TiNb3Se6 (space group No. 182) was studied in ML-DFT (r2SCAN), where its formation energy equals -1.16 eV atom⁻¹.